Machine-learning estimates for known or invented materials

Task: estimate the ML-r²SCAN+U+rVV10 result for (BH4)2VOF4 [No. 33].
Answer: electron effective mass 5.4 m_0

Q: What does ML-r²SCAN+rVV10 give for Cs2PuI6 (cesium plutonium iodide) [No. 2]?
A: The electron effective mass is 10.2 m_0.